Estimates, from a fitted model

ML-estimated coefficient of thermal conductivity [W m⁻¹ K⁻¹]
Cu0.68Ag0.12Li0.18InTe2 (I-42d): 1.60
SrTe2: 1.42
ClLiO3 (P63): 1.70
In2Ru: 4.33
K4ZnSe3: 1.38
AsNdOSe2: 1.45
ZnSnP0.74As1.26: 2.97
ReTe2: 5.5
MnS3Ta: 4.52
ytterbium gallium garnet (Ga5O12Yb3): 5.9
CaScC3O8(OH): 3.09
F4LiNd: 4.09
Gd3NbO7: 0.99
CrSnTe3 (R-3): 1.22
ordered CuSe0.5S1.5: 11.9
Mn3Pd3Sb4: 10.0
CuI2: 1.48
Al2NiS4: 4.49
AlDyNi: 15.1
CdP3PrSn: 1.97
O8RbW2Y: 2.81
FeSbSc: 6.6
K3Nd3Sb4: 1.41
BeAl1.96Cr0.04O4 (Pnma): 25.4